Surrogate-model predictions

Hf$_{3}$Ge(110) [P4$_{2}$/n]/WO$_{3}$(001) [P4/nmm] / ML-estimated r2SCAN+rVV10 (remark: this method failed a lab check: work of separation) / work per unit area to separate the interface into two free surfaces: 3.5 J/m2
CoGe$_{2}$(111) [Cmce]/Cr$_{3}$C$_{2}$(100) [Pnma] / ML-estimated r2SCAN+rVV10 / work per unit area to separate the interface into two free surfaces: 3.6 J/m2